Within ML-HSE06, a-Ge$_{0.47}$Al$_{0.3}$Ta$_{0.23}$O$_{1.96}$ (remark: a learned potential made the glass) is found to have a predicted bandgap with tail states of 4.85 eV. ScTa2Ti2CdC4 in Immm was studied in ML-PBEsol, where its formation enthalpy equals -0.67 eV per atom. Within ML-r²SCAN, Sn in the Mo matrix (T = 700 K) is found to have a free energy change per solute atom on segregation from the bulk to grain boundaries of -0.91 eV. The (110) surface of Hf2MnRh in P4/mmm was studied in ML-r²SCAN, where its electron work function equals 4.33 eV. the a-SiO$_{2}$/a-HfO$_{2}$ heterostructure with a ternary oxide interlayer of 50 cation% Ag and 50 cation% Ra was studied in ML-r²SCAN (remark: a learned potential made the glass; this method failed a lab check; the HfO2 is largely crystalline), where its V$_{th}$ shift equals -1.214 V. BGa$_{3}$N$_{4}$ in P$\bar{4}$3m, no. 215 was studied in ML-r²SCAN, where its bulk modulus K equals 223 GPa. RbBaBi in P213 was studied in ML-r²SCAN, where its shear modulus G equals 7.4 GPa. Mg$_{3}$Sb/zirconia was studied in ML-r²SCAN (remark: a learned potential made the glass), where its work of separation W$_{sep}$ without relaxation equals 1.99 J m-2. Within ML-r²SCAN+rVV10 with HSE06 band edges, Sb on S's site in CuSbS3 in R-3 (in the growth that favours it most) (remark: further charges may be stable) is found to have a formation energy with the Fermi level at midgap of 2.02 eV. Interstitial As in ThAgAsO in P4/nmm was studied in ML-r²SCAN with HSE06 band edges (remark: further charges may be stable), where its E(0/1+) - E$_{VBM}$ equals 0.30 eV. Within ML-r²SCAN with HSE06 band edges, As on Zr's site in ZrOS in P213 (remark: further charges may be stable) is found to have an E(1−/0) - E$_{VBM}$ of 1.68 eV. Within ML-r²SCAN, a-Ta$_{0.68}$Si$_{0.07}$N$_{0.25}$ (remark: a learned potential made the glass) is found to have an energy of formation from the elements of -0.48 eV per atom. The N$_\text{Sc}$ defect in ScGa$_{7}$N$_{8}$ in Cm, no. 8 was studied in ML-HSE06 (remark: further charges may be stable), where its E(0/1+) - E$_{VBM}$ equals 2.04 eV. Within ML-r²SCAN, La2Al8Cu3Pt4O4 in Amm2 is found to have a predicted E$_{gap}$ of 0.00 eV. erbium antimonide (100) [Fm$\bar{3}$m]/bismuth selenide (0001) [R$\bar{3}$m] was studied in ML-r²SCAN+rVV10 with HSE06 band edges (remark: this method failed a lab check; 4f levels left out), where its electron Schottky barrier equals -0.91 eV. The (010) surface plane of lithium tetrathioantimonate in Pmn2$_{1}$, no. 31 (from the bulk band edges) was studied in ML-r²SCAN, where its valence band maximum below the vacuum level equals 6.47 eV. strontium nitride iodide in R$\bar{3}$m, no. 166 was studied in ML-r²SCAN and HSE06, where its static k value equals 13.4. Na2Sc9S12 in P-42m was studied in ML-r²SCAN, where its bulk modulus K equals 77 GPa. Within ML-r²SCAN+rVV10, Rb$_{2}$LiGdH$_{6}$ in P$\bar{1}$, no. 2 is found to have a formation enthalpy of -0.40 eV per atom. Within ML-r²SCAN, crystalline Ta$_{3}$NbC$_{4}$/zirconia (remark: a learned potential made the glass) is found to have a work of separation W$_{sep}$ without relaxation of 2.01 J m-2. Within an ML model of a dielectric-dependent hybrid + SOC, the Ca$_{0.5}$Sr$_{0.5}$SnO$_{3}$/barium stannate interface on GdScO$_{3}$(001) (remark: this method failed a lab check) is found to have a band offset CBM(BaSnO$_{3}$) − CBM(Sr$_{0.5}$Ca$_{0.5}$SnO$_{3}$) of -1.04 eV. NiCr2SiO6 in R3 was studied in ML-r²SCAN+U, where its electron band mass equals 5.0 mₑ. BaSrZnP2 in No. 36 (T/K = 300) was studied in ML-r²SCAN, where its monoisotopic lattice thermal conductivity equals 1.86 W/m·K. the aluminum antimonide/GaSb$_{0.9375}$As$_{0.0625}$ interface on InP(001) was studied in ML-HSE06 + SOC (remark: this method failed a lab check), where its band offset CBM(GaAs$_{0.0625}$Sb$_{0.9375}$) − CBM(AlSb) equals 0.01 eV. Within ML-r²SCAN, the (110) surface plane of magnesium silicon arsenide in I$\bar{4}$2d, no. 122 (from the bulk band edges) is found to have a valence band maximum below the vacuum level of 5.28 eV. Within ML-r²SCAN and r²SCAN+rVV10, C5H6ClN3O in Pnma is found to have a static k value of 4.21. Rb$_{2}$SnBrCl$_{3}$F$_{6}$ in P2$_{1}$/c, no. 14 was studied in ML-r²SCAN, where its formation enthalpy equals -2.05 eV per atom. Within ML-r²SCAN+rVV10, lanthanum aluminate (01$\bar{1}$2) [R$\bar{3}$c]/calcium pyrotantalate (100) [Fd$\bar{3}$m] (remark: this method failed a lab check) is found to have a work of separation of 2.23 J m-2. Within ML-r²SCAN, the a-SiO$_{2}$/a-HfO$_{2}$ heterostructure with a ternary oxide interlayer of 75 cation% Y and 25 cation% Ra (remark: a learned potential made the glass; this method failed a lab check; the HfO2 is largely crystalline) is found to have a V$_{th}$ shift of -0.636 V. Cu$_{4}$Mo$_{2}$O$_{9}$ in C2/c, no. 15 was studied in ML-HSE06, where its static k value equals 13.1. Within ML-r²SCAN+rVV10, a-Ge$_{0.28}$Si$_{0.27}$Te$_{0.24}$Se$_{0.21}$ (remark: a learned potential made the glass) is found to have an energy of formation from the elements of -0.02 eV per atom. Within ML-r²SCAN, the (10$\bar{2}$) surface plane of Zn$_{4}$CdGa$_{4}$NiO$_{10}$ in P$\bar{1}$, no. 2 is found to have a r²SCAN adsorption energy of CO of -0.77 eV.